compound  symmetry  method  result
Ca2TiO4  P2_1/m  ML-r2SCAN meta-GGA  valence-band hole effective mass 3.01 m_0
CsBaCoF6  F-43m  ML-r2SCAN+U  valence-band hole effective mass 31.7 m_0
Ba3TlCr2WF16  I4/mmm  ML-r2SCAN+U  valence-band hole effective mass 21.3 m_0
(H3O)Br·H2O  P21/c  ML-r2SCAN+rVV10  valence-band hole effective mass 4.1 m_0
K3Tl21C8Cl8O24  P1  ML-r2SCAN meta-GGA  valence-band hole effective mass 3.4 m_0
NaSrIBr2  P2_1/m  ML-r2SCAN+rVV10  valence-band hole effective mass 2.68 m_0
Sm2HfO5  Cmcm  an ML model of a calculation of effective masses (r2SCAN on HSE06's structure, without spin-orbit coupling)  mean hole effective mass mh* 2.10 m_0
LiBiH4O4  Cmc2_1  ML-r2SCAN meta-GGA  valence-band hole effective mass 1.93 m_0
InClF2  Cmcm  ML-r2SCAN+rVV10  valence-band hole effective mass 2.19 m_0
MgIn2IrO6  R3  ML-r2SCAN meta-GGA  valence-band hole effective mass 4.1 m_0
(C2H6OS)(CH2Cl2)  P-1  ML-r2SCAN+rVV10  valence-band hole effective mass 8.8 m_0
Ga2SiO5  Pnnm  ML-r2SCAN meta-GGA  valence-band hole effective mass 4.7 m_0